Formula & Space group & System & Theory & Result \\
\hline
copper(I) tetrabromoaluminate & P$\bar{4}$2c, No. 112 & T = 300 K & ML-r2SCAN+rVV10 & isotope-pure lattice thermal conductivity (LTC) 0.71 W m-1 K-1 \\
SrNb8N14 & Pbam & - & ML-DFT-r2SCAN & isotope-pure κ$_{ph}$ at T = 300 K, averaged over directions (BTE, r2SCAN) 2.87 W m-1 K-1 \\
AgMgAlTe3 & Cm & - & ML-r2SCAN+rVV10 & isotope-pure κ$_{ph}$ at T = 300 K, averaged over directions (BTE, r2SCAN) 2.26 W m-1 K-1 \\
LaGaO3 & P63cm & temperature: 300 & ML-DFT-r2SCAN & isotope-pure κ$_{ph}$ at T = 300 K, averaged over directions (BTE, r2SCAN) 5.7 W m-1 K-1 \\
Sr2MnHfSe5 & Cmc21 & temperature: 300 & ML-DFT-r2SCAN & isotope-pure κ$_{ph}$ at T = 300 K, averaged over directions (BTE, r2SCAN) 1.02 W m-1 K-1 \\
Ag$_5$Ge$_2$PdAu$_2$F$_{15}$ & P2, No. 3 & T = 300 K & ML-DFT-r2SCAN & isotope-pure lattice thermal conductivity (LTC) 0.48 W m-1 K-1 \\
LiTa$_2$Tl$_4$InS$_{13}$ & P2$_1$, No. 4 & T = 300 K & ML-r2SCAN+rVV10 & isotope-pure lattice thermal conductivity (LTC) 0.35 W m-1 K-1 \\
YSnSe$_3$ & P2$_1$/c, No. 14 & T = 300 K & ML-DFT-r2SCAN & isotope-pure lattice thermal conductivity (LTC) 0.58 W m-1 K-1 \\
WSeF$_2$ & Pccn, No. 56 & T = 300 K & ML-r2SCAN+U & isotope-pure lattice thermal conductivity (LTC) 7.8 W m-1 K-1 \\
Rb3Ni3BiSe3O3 & P-1 & at 300 K & ML-DFT-r2SCAN & isotope-pure lattice thermal conductivity (LTC) 1.04 W m-1 K-1 \\
Ca$_3$AlSb$_3$ & Cmce, No. 64 & T = 300 K & ML-DFT-r2SCAN & isotope-pure lattice thermal conductivity (LTC) 1.57 W m-1 K-1 \\
MnMoGeO$_4$ & P4$_1$22, No. 91 & T = 300 K & ML-r2SCAN+U & isotope-pure lattice thermal conductivity (LTC) 8.5 W m-1 K-1 \\
ordered Mg$_{0.25}$Hg$_{0.75}$S & Amm2, No. 38 & - & ML-r2SCAN+rVV10 & isotope-pure κ$_{ph}$ at T = 300 K, averaged over directions (BTE, r2SCAN) 0.57 W m-1 K-1 \\
CaCoGe$_2$O$_6$ & C2/c, No. 15 & T = 300 K & ML-r2SCAN+U & isotope-pure lattice thermal conductivity (LTC) 5.4 W m-1 K-1 \\
Y$_2$Nb$_6$Ga$_3$Cu$_3$Se$_{18}$ & C2/c, No. 15 & T = 300 K & ML-r2SCAN+rVV10 & isotope-pure lattice thermal conductivity (LTC) 2.00 W m-1 K-1 \\
Ba$_2$SrO$_3$ & Fddd, No. 70 & T = 300 K & ML-DFT-r2SCAN & isotope-pure lattice thermal conductivity (LTC) 2.36 W m-1 K-1 \\
ordered Sr$_3$Sc$_{0.5}$Al$_{4.5}$N$_7$ & Cm, No. 8 & T = 300 K & ML-DFT-r2SCAN & isotope-pure lattice thermal conductivity (LTC) 8.6 W m-1 K-1 \\
C$_5$H$_5$BO$_4$ & P$\bar{4}$3m, No. 215 & - & ML-r2SCAN+rVV10 & isotope-pure κ$_{ph}$ at T = 300 K, averaged over directions (BTE, r2SCAN) 1.71 W m-1 K-1 \\
Fr2Ge3WSe2S8 & P63/mmc & temperature: 300 & ML-DFT-r2SCAN & isotope-pure κ$_{ph}$ at T = 300 K, averaged over directions (BTE, r2SCAN) 0.55 W m-1 K-1 \\
Tl$_3$Ta(O$_2$)$_4$ & P1, No. 1 & T = 300 K & ML-DFT-r2SCAN & isotope-pure lattice thermal conductivity (LTC) 1.57 W m-1 K-1 \\
Rb2TeS3 & P21/c & - & ML-r2SCAN+rVV10 & isotope-pure κ$_{ph}$ at T = 300 K, averaged over directions (BTE, r2SCAN) 0.49 W m-1 K-1 \\
Li$_8$MoO$_6$ & P6$_3$cm, No. 185 & - & ML-DFT-r2SCAN & isotope-pure κ$_{ph}$ at T = 300 K, averaged over directions (BTE, r2SCAN) 6.0 W m-1 K-1 \\
CaYCuS$_3$ & Pnma, No. 62 & T = 300 K & ML-DFT-r2SCAN & isotope-pure lattice thermal conductivity (LTC) 2.20 W m-1 K-1 \\
C$_2$H$_6$OS & P2$_1$/c, No. 14 & T = 300 K & ML-DFT-r2SCAN & isotope-pure lattice thermal conductivity (LTC) 1.67 W m-1 K-1 \\
ordered Sn$_{0.8}$Ge$_{0.2}$Te$_{0.8}$Se$_{0.2}$ & R3m, No. 160 & T = 300 K & ML-DFT-r2SCAN & isotope-pure lattice thermal conductivity (LTC) 1.30 W m-1 K-1 \\
AcSb3O9 & P21/m & - & ML-DFT-r2SCAN & isotope-pure κ$_{ph}$ at T = 300 K, averaged over directions (BTE, r2SCAN) 6.5 W m-1 K-1 \\
yttrium scandate & P6$_3$cm, No. 185 & T = 300 K & ML-DFT-r2SCAN & isotope-pure lattice thermal conductivity (LTC) 11.0 W m-1 K-1 \\
CuInSiS$_4$ & I$\bar{4}$, No. 82 & temperature: 300 & ML-r2SCAN+rVV10 & isotope-pure κ$_{ph}$ at T = 300 K, averaged over directions (BTE, r2SCAN) 7.9 W m-1 K-1 \\
Ag2MgSiTe4 & I-42m & temperature: 300 & ML-r2SCAN+rVV10 & isotope-pure κ$_{ph}$ at T = 300 K, averaged over directions (BTE, r2SCAN) 1.01 W m-1 K-1 \\
Y$_2$Sc$_4$Te$_9$ & P$\bar{3}$c1, No. 165 & temperature: 300 & ML-r2SCAN+D4 & isotope-pure κ$_{ph}$ at T = 300 K, averaged over directions (BTE, r2SCAN) 1.94 W m-1 K-1 \\
SrNb$_2$O$_4$ & Pbcm, No. 57 & T = 300 K & ML-r2SCAN+U & isotope-pure lattice thermal conductivity (LTC) 20.8 W m-1 K-1 \\
Ca$_3$ZnO$_4$ & P3$_1$21, No. 152 & temperature: 300 & ML-DFT-r2SCAN & isotope-pure κ$_{ph}$ at T = 300 K, averaged over directions (BTE, r2SCAN) 3.4 W m-1 K-1 \\